- SmTaO₄ (samarium orthotantalate) [I4₁/a]: ML-r2SCAN shifted to the HSE06 gap (remark: 4f levels left out) predicted onset above band gap 0.137 eV
- NbPbN [P4/nmm]: ML-r²SCAN magnetic moment 0.000 μB per atom
- BaLaSc3Ga2 [P1]: ML-r²SCAN reflectance (450 nm) 51.3 %
- BiPb₃Ni [P4₂/mnm]: ML-r2SCAN+rVV10 elastic constant (C33) 81 GPa
- AlZr₅Si₂ [I4/mcm]: ML-r²SCAN predicted band gap with spin-orbit coupling 0.00 eV
- Ca₂V₂O₇ (calcium pyrovanadate) [Cmc2₁]: ML-r²SCAN electron polaron binding 330 meV
- Zn7In3GaAg21 [Pm-3m]: ML-r²SCAN mean interband ε2 from 800 to 2500 nm 35.6
- YScGa2 [P4mm]: ML-r²SCAN colour CIELAB (L*) 80.8